Machine-learning estimates for possibly hypothetical materials (not simulated directly):

With ML-DFT-r2SCAN, we obtain for B3 Be2 Na1 O10 Sm2 in P-1 a high-frequency dielectric constant ε_∞ of 3.17. With ML-DFT-HSE06, we obtain for ordered Hg0.5Zn0.5Se in P-4m2 a high-frequency dielectric constant ε_∞ of 7.83.